Within ML-HSE06, antimony on the tellurium site (Sb_{Te}) in CsNaTe [No. 129] (remark: further charges may be stable) is found to have a transition level above valence band (+1/0) of 0.43 eV. N on O's site in Ca3SiO [Pnma] was studied in ML-HSE06 (remark: further charges may be stable), where its transition level above valence band (+1/0) equals 0.01 eV. Within ML-HSE06, a cesium antisite on the oxygen site (Cs_{O}) in Cs6W2O9 [No. 87] (remark: further charges may be stable) is found to have a transition level above valence band (+1/0) of 3.34 eV. Oxygen on the sulfur site (O_{S}) in Ag3PS4 [No. 31] was studied in ML-r2SCAN with HSE06 band edges (remark: further charges may be stable), where its transition level above valence band (+1/0) equals 0.02 eV. Within ML-HSE06, nickel on the gallium site (Ni_{Ga}) in YGaO3 [No. 62] (remark: further charges may be stable) is found to have a transition level above valence band (+1/0) of 1.33 eV. Chlorine on the oxygen site (Cl_{O}) in TbPO4 [No. 141] was studied in ML-HSE06 (remark: further charges may be stable; 4f levels left out), where its transition level above valence band (+1/0) equals 4.82 eV. Within ML-HSE06, selenium on the antimony site (Se_{Sb}) in CuSbS3 [No. 148] (remark: further charges may be stable) is found to have a transition level above valence band (+1/0) of 0.56 eV. Cl on O's site in PtO2N2 [R-3m] was studied in ML-HSE06 (remark: further charges may be stable), where its transition level above valence band (+1/0) equals 1.69 eV.